Machine-learning estimates, not calculations

formula, functional, remark, ideal work of separation (W_sep) [J/m²]
Fm3̄m TiC(100) on I4̄2m Cu₂CdSnTe₄(101), ML-r2SCAN+rVV10, this method failed a lab check: work of separation, 0.9
Pm3̄n V₃Si(100) on I4/mmm Sr₄P₂O(001), ML-r2SCAN+rVV10, this method failed a lab check: work of separation, 2.2
I41/amd YSi2(103) on P63/mmc Os(10-10), ML-r2SCAN+rVV10, -, 3.9
P6₃/mmc Ti₃AlC₂(0001) on P6/mmm HfB₂(0001), ML-r2SCAN+rVV10, -, 7.8